At the ML-r²SCAN with HSE06 band edges level, Mg incorporated on the Cu sublattice in tetragonal copper zinc indium sulfide (CuZn2InS4) [I-42m] (remark: further charges may be stable) shows a transition level above valence band (+1/0) of 1.98 eV.

According to ML-DFT (r2SCAN), Ir and Ba on each other's sites in trigonal intermetallic Ba21Ir40 [P31m] (charge: 0) has an energy to exchange two nearby atoms of 3.53 eV.

According to ML-DFT (r2SCAN), Hf2TiPd9 [P4/mmm] has a formation energy of -0.79 eV/atom.

According to ML-DFT (r2SCAN), Ti3Zr2Pt3 [Cmcm] has a bulk modulus of 161 GPa.

At the ML-hybrid DFT (HSE06) level, a-Ga48Si26Ge14Se12 (remark: a learned potential made the glass) shows an estimated gap without tail states of 1.90 eV.

At the ML-r²SCAN+rVV10 level, a-Si0.78Al0.22O0.39N (remark: a learned potential made the glass) shows a density of 2.97 g/cm³.

At the ML-DFT (r2SCAN) level, triclinic C10H12ClNO [P-1] shows an estimated band gap of 3.36 eV.

At the ML-hybrid DFT (HSE06) level, monoclinic Co1 F18 P2 Xe3 [P21] shows an estimated band gap of 3.40 eV.

According to ML-DD-RSH-CAM, a Ga antisite on the Ca site in tetragonal calcium aluminum gallium nitride (Ca9AlGa2N9) [I4/mmm] (remark: further charges may be stable) has a transition level above valence band (+1/0) of 2.09 eV.

At the ML-DFT (r2SCAN) level, Al alloyed with Se (T = 700 K) shows a free energy of segregation to grain boundaries of -0.88 eV.

According to ML-r²SCAN+rVV10, rhombohedral YOF (01-12) on top of orthorhombic Ca3SiO (110), fit 2 (remark: this method failed a lab check) has a work of separation of 0.84 J/m².

According to ML-r²SCAN+U and HSE06, Ni2AsO2(CO3) [Pbam] has a static dielectric constant of 8.0.